Machine-learning estimates for materials that may not exist:

[ML-r2SCAN meta-GGA] Na10Re2AgC3N5O17 in P-1: high-frequency dielectric constant ε_∞ = 2.77
[ML-r²SCAN and r²SCAN+rVV10] BaTeS2 in Cmcm: high-frequency dielectric constant ε_∞ = 7.99
[ML-r2SCAN meta-GGA] Ge2ON2 in Pnnm: high-frequency dielectric constant ε_∞ = 3.77
[ML-HSE06, on the structure from r²SCAN+U] Ba14Yb7BiSe7O44 in R3m: high-frequency dielectric constant ε_∞ = 3.81
[ML-HSE06 hybrid DFT] Sr2Sc2O5 in Pbam: high-frequency dielectric constant ε_∞ = 3.63
[ML-HSE06 hybrid DFT] Lu2Mo3O12 in C2/c: high-frequency dielectric constant ε_∞ = 3.94
[ML-r2SCAN meta-GGA] C16H14IN5 in P21: high-frequency dielectric constant ε_∞ = 3.11
[ML-r2SCAN meta-GGA] Tb3YO6 in I213: r2SCAN high-frequency relative permittivity = 3.80
[ML-r2SCAN meta-GGA] S2Sb2O11 in R32: r2SCAN high-frequency relative permittivity = 3.03
[ML-r2SCAN meta-GGA] BaY2SrO5 in Immm: high-frequency dielectric constant ε_∞ = 3.92
[ML-HSE06 hybrid DFT] Ga3O3(AsO4) in R3m: high-frequency dielectric constant ε_∞ = 3.27
[ML-r2SCAN meta-GGA] SbGeTe3 in P6322: high-frequency dielectric constant ε_∞ = 17.8
[ML-r2SCAN meta-GGA] ordered MgZn3.5Cd0.5TeP12 in P21: r2SCAN high-frequency relative permittivity = 9.0
[ML-r2SCAN meta-GGA] CaSc2Hg3Bi6S16 in P1: high-frequency dielectric constant ε_∞ = 9.2
[ML-r2SCAN meta-GGA] Sr3CdO4 in I4/mmm: r2SCAN high-frequency relative permittivity = 4.00
[ML-r2SCAN meta-GGA] Sr3Ti2VO9 in C2/m: r2SCAN high-frequency relative permittivity = 6.17
[ML-r2SCAN meta-GGA] Sr4CdSe5 in P3m1: r2SCAN high-frequency relative permittivity = 4.81
[ML-r²SCAN and r²SCAN+rVV10] BaYInTe3Se6 in Pm: high-frequency dielectric constant ε_∞ = 10.4
[ML-HSE06 hybrid DFT] Cu3Ni2O5 in Immm: high-frequency dielectric constant ε_∞ = 5.82
[ML-HSE06 hybrid DFT] ordered Li3Al0.5Ga0.5CdSe2S2 in P-1: high-frequency dielectric constant ε_∞ = 4.41
[ML-r2SCAN meta-GGA] Ti2Cd3Ga9GeN15 in Pc: r2SCAN high-frequency relative permittivity = 6.11
[ML-r2SCAN meta-GGA] CaAlIO6 in P-31c: r2SCAN high-frequency relative permittivity = 3.19
[ML-r2SCAN meta-GGA] Sr3ScAuSe9 in P-62c: r2SCAN high-frequency relative permittivity = 8.2
[ML-HSE06 hybrid DFT] ordered K0.5Li0.5YF4 in Cmcm: high-frequency dielectric constant ε_∞ = 2.10
[ML-HSE06 hybrid DFT] Cd2Tc2SI2O7 in Cc: high-frequency dielectric constant ε_∞ = 4.41
[ML-r2SCAN meta-GGA] C6H8CdN10S2 in P21/c: high-frequency dielectric constant ε_∞ = 2.99
[ML-r2SCAN meta-GGA] ScTlSb2 in P-4m2: r2SCAN high-frequency relative permittivity = 13.9
[ML-r2SCAN meta-GGA] Cu2ZnSiTe2Se2 in C2: r2SCAN high-frequency relative permittivity = 9.9
[ML-r²SCANh] BaMo2O8·F2O in P-1: high-frequency dielectric constant ε_∞ = 3.12
[ML-r²SCANh] BaZn2O3 in Cmc21: high-frequency dielectric constant ε_∞ = 3.71
[ML-r²SCANh] Li2PuPa2Cd2SbO14 in P4/nmm: high-frequency dielectric constant ε_∞ = 4.54
[ML-r²SCAN and r²SCAN+rVV10] KMgSb in P4/nmm: high-frequency dielectric constant ε_∞ = 6.62